# Values estimated by a neural network for possibly hypothetical materials (not first-principles results)

Compound & Space group & System & Theory & Median speed (heat carriers) [km/s] \\
\hline
rhombohedral CaGeF$_6$ & #148 & evaluated at temperature T = 300 K & ML-r²SCAN & 2.47 \\